ML-r2SCAN+rVV10 with HSE06 band edges gives the NiSi₂(111)–monolayer antimonene interface (remark: this method failed a lab check) a Schottky barrier Φn of 0.89 eV. ML-DFT-r2SCAN predicts that a NbIr contact to InAlAs₂(001) has an interfacial energy per unit area (γ_int) of 0.96 J/m^2. ML-r2SCAN+rVV10 predicts that C₉H₇FO₂Se (space group P1) has a modulus of elasticity in shear of 5.4 GPa. ML-r2SCAN with HSE06 band edges gives substitutional N on the O site in CaSi₂O₅ (space group P1̄) (remark: further charges may be stable) an acceptor level (0/1-) above Ev of 2.23 eV.